Rough figures, taken from calculations and perturbed at random.

The entry for a wurtzite CuI(11-20)/LiCl(100) stack records the approximate r2SCAN+rVV10 work of separation as about 0.12 J m-2.
For the E$_{CBM}$ - E(+4/+3) for a pair made of Sc on the Hf site and N on the O site in monoclinic HfO$_2$ (P2$_1$/c) (remark: N_O–Sc_Hf(+4) has rearranged away from the named sites; N_O–Sc_Hf(+3) has rearranged away from the named sites), the approximate HSE value is 4.37 eV.
Property: metastable E(+2/+1) - E$_{VBM}$; system: C on O's site in hexagonal La2O3 (P-3m1) (remark: the host may rearrange around C_O(+2)); approximate HSE value: about 2.5 eV.
For a pair made of Al on the Si site and Al on the Si site in β-Si$_3$N$_4$, the approximate HSE acceptor ionization energy (0/−1) is about 0.83 eV.
Within the approximate r2SCAN (Ansatz, relaxing) approximation, the average segregation energy per defect for the Cu Σ11(113) GB with S substituted at its most open site takes the value about -0.22 eV.
Property: Φ$_{Bn}$; system: the BN(0001) (layered boron nitride structure)/Pt(111) interface; approximate r2SCAN+rVV10 with HSE06 band edges value: 4.33 eV.
According to approximate r²SCAN, the ΔE relative to the closest pair (lowest found, q = -2, d = 3.99 Å) for a pair made of N on the O site and N on the O site in bixbyite Sc$_2$O$_3$ equals about 0.0 eV.
The table lists the approximate HSE migration barrier for 3D diffusion for migration of the Mg$_{Zn}$–V$_{Zn}$ pair in zinc-blende ZnSe (F-43m, q=-2) as 1.0 eV.
For a system consisting of Ta migration by the interstitial mechanism in Si (Fd-3m, diamond-cubic, charge +1, unpaired electrons: 2), the approximate r²SCAN migration barrier for 3D diffusion is 2.7 eV.
Approximate HSE binding energy E$_b$ for neutral defects (energy released on pairing) for a pair made of the Si vacancy and Al on the Si site in 4H-SiC (remark: Al_Si–v_Si(0) can rearrange into a lower defect; Al_Si–v_Si can rearrange into a lower defect; v_Si can rearrange into a lower defect): 0.7 eV.
